Surrogate-model predictions

Calculations on the Pt(001)/YF3(111) interface with ML-predicted r²SCAN+rVV10 (remark: this method failed a lab check: a work of adhesion's change between two substrates) yield an interface separation energy of 0.6 J/m^2.
Calculations on YMg(110) [Pm-3m] grown on NaTmS2(10-14) [R-3m] with ML-predicted r²SCAN+rVV10 (remark: this method failed a lab check: work of separation) yield a work of separation per unit area of 1.5 J/m^2.
Calculations on Pm-3m PdCu3(110) on Pm-3m TiRu(110) with ML-predicted r²SCAN+rVV10 yield a work of separation per unit area of 3.9 J/m^2.
Calculations on Sn(110) [I4_1/amd] grown on TeO3(11-20) [R-3c] with ML-predicted r²SCAN+rVV10 (remark: this method failed a lab check: work of separation) yield a work of separation per unit area of 2.8 J/m^2.
Calculations on P63/mmc Ru(0001) on Pnma BaCu2S2(001) with ML-predicted r²SCAN+rVV10 (remark: this method failed a lab check: work of separation) yield a work of separation per unit area of 2.7 J/m^2.
With ML-predicted r²SCAN+rVV10, we obtain for TiGa3(112) [I4/mmm] grown on CaAg(010) [Cmcm] a work of separation per unit area of 1.6 J/m^2.
With ML-predicted r²SCAN+rVV10, we obtain for P63/mcm Hf5Si3(10-10) on C2/m Ni3Sn4(100) a work of separation per unit area of 4 J/m^2.
With ML-predicted r²SCAN+rVV10, we obtain for P63/mmc Cd(0001) on Im-3m V(100) a work of separation per unit area of 2.4 J/m^2.